{"formula": "hexagonal ScNi3Si2", "sg": "P6/mmm", "xc": "ML-DFT-r2SCAN", "ΔHf [eV/atom]": -0.69}